# Learned estimates of DFT results for possibly hypothetical materials

ML-DFT (r2SCAN) run on Ni₃RhTe₈ (nickel rhodium telluride) (C2/m) finished: interband ε2 (2 eV) = 21